Estimates for ideal, clean interfaces

Formula, Functional, Remark, Interfacial work of separation [J/m^2]
film of CsCl-type LiTl(110) on fcc Al(111), ML-predicted r2SCAN+rVV10, -, 1.2
film of cubic YPd3(100) on cubic ZrN(100), ML-predicted r2SCAN+rVV10, -, 2.81
film of hexagonal TiSe(10-10) on tetragonal Sr2TiO4(001), ML-predicted r2SCAN+rVV10, this method failed a lab check: work of separation, 0.31
film of hexagonal MoN(10-10) on fcc Rh(100), ML-predicted r2SCAN+rVV10, -, 4.07
film of tetragonal Ta3B2(110) on tetragonal BAsO4(100), ML-predicted r2SCAN+rVV10, this method failed a lab check: work of separation, 4.03
film of cubic CdS(110) on rhombohedral KLaS2(10-14), ML-predicted r2SCAN+rVV10, -, 0.67
film of CrB-type TaB(010) on fcc Al(110), ML-predicted r2SCAN+rVV10, -, 4.05
film of hexagonal MoC(10-11) on tetragonal AgAuF4(110), ML-predicted r2SCAN+rVV10, this method failed a lab check: work of separation, 2.99